## P4/nbm BaAl2Te4(100) on I-42m Cu2ZnSiTe4(001)
ML-r²SCAN+rVV10 results
remark: this method failed a lab check
work of separation (WoS): 0.35 J/m^2